According to ML-r2SCAN, gamma-magnesium orthogermanate(100) has an ionization energy of 7.86 eV.
At the ML-r2SCAN+U and HSE06 level, Ti2O2F3 (Cc) shows a static dielectric constant of 20.5.
At the ML-r2SCAN level, the (100) surface of YCu2 (Fd-3m) shows a work function of 3.26 eV.
At the ML-r2SCAN+D3 level, Ga$_{0.14}$Ge$_{0.12}$Te$_{0.74}$ glass (remark: a learned potential made the glass) shows a formation energy of -0.04 eV/atom.
At the ML-r2SCAN level, orthorhombic LaBaO$_2$S(001) (Cmcm, #63) shows a surface energy of 0.54 J/m².
According to ML-HSE06 with spin–orbit coupling, the Ge/Al$_{0.75}$Ga$_{0.25}$As$_{0.375}$P$_{0.625}$ heterojunction, pseudomorphic on Ge(110) (remark: this method failed a lab check) has an electron barrier from the first layer into the second of -0.02 eV.
According to ML-r2SCAN+rVV10, amorphous Si46Zn38B16 oxide (remark: a learned potential made the glass) has a formation energy of -2.46 eV/atom.
At the ML-HSE06 level, monoclinic Sr$_2$PdTiO$_6$ (P2$_1$/c, #14) shows a predicted band gap of 2.30 eV.